Within ML-r²SCAN+rVV10 and r²SCAN, BeZn$_2$SeS$_2$ (space group #36) is found to have a conduction-band polaron mass of 0.24 m0.